Estimates, from a fitted model

Table. ML-estimated lattice parameter a [ångströms].
Nb<sub>0.32</sub>Ta<sub>0.68</sub>S<sub>2</sub> (R3m), 3.37
Cs3Mg2Cl9 (P63/mmc), 7.3
La<sub>4</sub>MgPd (F-43m), 13.7
NaZn<sub>0.8</sub>Cd<sub>0.2</sub>P (P4/nmm), 4.22
ErAl<sub>9.73</sub>Fe<sub>2.27</sub> (I4/mmm), 9.2
Al1.036V0.916Se0.0437Te0.0023 (Pm-3m), 4.29
Ni<sub>0.933</sub>Ba<sub>2</sub>CuO<sub>2.496</sub>S<sub>1.664</sub> (P4/mmm), 4.35
HfCoSn5 (P4/mmm), 6.28
CoO<sub>3</sub>Ru (R-3c), 5.01
Ti<sub>0.006</sub>Cd<sub>1.15</sub>In<sub>1.7</sub>Sn<sub>0.144</sub>O<sub>4</sub> (Fd-3m), 9.7
Nb0.2Mo0.8B2 (P6/mmm), 3.03
MgIn7Ir3 (R-3c), 8.9
Ce<sub>15.7</sub>Ta<sub>0.6</sub>Co<sub>67.8</sub>Cu<sub>15.4</sub>Ti<sub>0.5</sub> (P6/mmm), 5.36
bismuth monosulfide (Fm-3m), 5.04
Ti<sub>3</sub>Pt<sub>0.39</sub>Au<sub>0.61</sub> (Pm-3n), 5.31
KAl2Bi10Rh4 (Im-3), 10.8